Estimates from a network trained on simulations for possibly hypothetical materials

At the ML-r2SCAN with HSE06 band edges level, a S-for-Bi substitution in BiGa₂Al(BO₃)₄ in C2 (under the most favorable growth conditions for the defect) (remark: further charges may be stable) shows an E_form (E_F at midgap) of 2.95 eV.

At the ML-DFT (r2SCAN) level, the interface between RhGa and SiGe(001) shows an interfacial energy per unit area (γ_int) of 0.58 J m-2.